Within ML-r2SCAN with hybrid band edges, the interface between amorphous Ba0.7Ta0.3O1.45 and GaN (remark: a learned potential made the glass; this method failed a lab check) is found to have a ΔEc (Ba0.7Ta0.3O1.45 minus GaN) of 1.55 eV. Within ML-r2SCAN with HSE06 band edges, Ir on Ta's site in GaTaO4 [P2/c] (remark: further charges may be stable) is found to have an ε(−/0) − Ev of 2.57 eV. Fe2HgSiSe3Zn [P-1] was studied in ML-hybrid DFT (HSE06), where its ε_inf equals 9.1. triclinic Na2AgSF [#2] was studied in ML-DFT (r2SCAN), where its bulk elastic modulus equals 39.6 GPa. a-Se43Ta36As21 was studied in ML-DFT (r2SCAN) (remark: a learned potential made the glass), where its static k value equals 17.3. Within ML-r2SCAN+rVV10, NiAl(110) on B-ended HfB2(0001) (aluminium diboride structure) (remark: this method failed a lab check) is found to have an ideal work of separation (W_sep) of 4.06 J/m^2. Within ML-r2SCAN+rVV10, bilayer NbNi2Te2 (remark: this method failed a lab check) is found to have an interfacial work of separation of 0.376 J/m^2. A niobium atom occupying a molybdenum lattice site in orthorhombic Ge2MoO7 [#24] was studied in ML-hybrid DFT (HSE06) (remark: further charges may be stable), where its ε(0/+) − Ev equals 1.32 eV. amorphous S68Al26Mg6 oxynitride with 34% N was studied in an ML model of a learned potential, where its mass density (ρ) equals 3.12 g/cc. a-SiO2-Ta2O5-La2O3 (molar ratio 83.7:14.5:1.7) was studied in ML-r2SCAN with HSE06's shift (remark: a learned potential made the glass; this method failed a lab check), where its predicted Tauc band gap equals 5.38 eV. Within ML-HSE06+SOC, the interface of AlAs with Hg0.3125Zn0.6875S0.875Se0.125 on Ge(110) (remark: this method failed a lab check) is found to have a conduction band lineup (Hg0.3125Zn0.6875S0.875Se0.125 measured from AlAs) of -0.77 eV. Within ML-DFT (r2SCAN), a (0001)-oriented surface of hexagonal Hf5Al3Si3C6 [#189] is found to have a surface energy σ of 1.34 J/m^2. Within ML-DFT (r2SCAN), a-S42As23Ge21Se14 (remark: a learned potential made the glass) is found to have a static k value of 8.4. Within ML-r2SCAN+rVV10, the B-ended ScB2(11−21)–Ni(001) interface (remark: this method failed a lab check) is found to have an ideal work of separation (W_sep) of 4.89 J/m^2. Within ML-DFT (r2SCAN), a (2 1 3)-oriented surface of orthorhombic CsLiB2C14 [#47] is found to have a hydrogen adsorption energy calculated with the r²SCAN functional of -0.64 eV. a-S40Te36Ga16Si8 was studied in an ML model of a learned potential, where its mass density (ρ) equals 4.01 g/cc. Within ML-DFT (r2SCAN), tetragonal AuMo7 [#123] is found to have a room-temperature resistivity of 20.9 uOhm cm. tetragonal Ta4Mn4Si4Pd [#111] was studied in ML-DFT (r2SCAN), where its room-temperature resistivity equals 104 uOhm cm. Within ML-DFT (r2SCAN), tetragonal Y5Pd3 [#123] is found to have a plasma energy ħω_p of 3.48 eV. Sr2Nb2P2O [Cmme] was studied in ML-DFT (r2SCAN), where its plasma energy ħω_p equals 2.55 eV. the interface of Al0.875In0.125As with Ga0.5625In0.4375P on GaAs(110) was studied in ML-HSE06+SOC (remark: this method failed a lab check), where its conduction band lineup (In0.4375Ga0.5625P measured from In0.125Al0.875As) equals 0.07 eV. CoMo/amorphous ZrO2 was studied in ML-DFT (r2SCAN) (remark: a learned potential made the glass; this method failed a lab check), where its eWF equals 4.17 eV. A (0 0 1)-oriented surface of monoclinic Pt6Ag3Zn [#11] was studied in ML-DFT (r2SCAN), where its work function Φ equals 4.88 eV. Within ML-PBEsol+SOC, CrB-type ThRh is found to have a room-temperature resistivity of 14.7 uOhm cm. C12H9FOSe2 [P21] was studied in ML-r2SCAN+rVV10, where its predicted energy gap equals 2.46 eV. the 1L-MoSi2N4/ZrC(100) interface was studied in ML-r2SCAN+rVV10, where its unrelaxed W_sep equals 0.39 J/m^2. rhombohedral BiSnSiPS6 [#146] was studied in ML-hybrid DFT (HSE06), where its ε_inf equals 7.13. Within an ML model of the study of a defect (r2SCAN+rVV10, against HSE06's band edges, with one trapped carrier's self-interaction removed), a lithium atom occupying a magnesium lattice site in hexagonal MgTe [#194] (remark: further charges may be stable) is found to have a mid-gap defect formation energy in the most favourable chemical-potential limit of 0.03 eV. Within an ML model of a dielectric-dependent hybrid+SOC, β-Al0.5In0.5GaO3/β-Al1.5In0.25Ga0.25O3 on β-Al1.5In0.25Ga0.25O3(001) (remark: this method failed a lab check) is found to have a valence band lineup (β-Al0.5In0.5GaO3 measured from β-Al1.5In0.25Ga0.25O3) of 0.57 eV. Within ML-DFT (r2SCAN), monoclinic Sc6Te2S3 [#12] is found to have a shear modulus of 42.1 GPa. a NiAs contact on CdZnTe2(110) was studied in ML-r2SCAN with HSE06 band edges (remark: this method failed a lab check), where its electron Schottky barrier equals 0.70 eV. Within ML-DFT (r2SCAN), orthorhombic LiSbO3 [#52] is found to have an electronic contribution to the dielectric constant from r2SCAN of 3.52.